Surrogate-model predictions (not simulated directly):

formula & space group & functional & predicted VBM–CBM gap [eV] \\
\hline
cubic Ir2Mg3Si & Fd-3m, cubic & ML-HSE06 hybrid DFT & 0.0 \\